Surrogate-model predictions

Formula & Functional & W$_{sep}$ [J m-2] \\
\hline
film of OsSi(110) [P2$_1$3] on Ge(110) [Fd$\bar{3}$m] & ML-estimated r2SCAN+rVV10 & 2.6 \\